Rough figures, taken from calculations and perturbed at random

With approximate HSE06, we obtain for the complex formed by C replacing O and the Cu interstitial in monoclinic hafnium dioxide (remark: a level of C_O–Cu_i may be missing) a (0/-) acceptor level below the conduction band of 2.21 eV. Calculations on the complex formed by F replacing N and the H interstitial in GaN (gallium(III) nitride) with approximate HSE06 yield a (3+/+) transition level above the valence band of 1.18 eV. Calculations on interstitial H (H_i) diffusion in Si (elemental silicon) (q = +1) with approximate r2SCAN yield a 3D migration energy barrier E_m of 0.1 eV.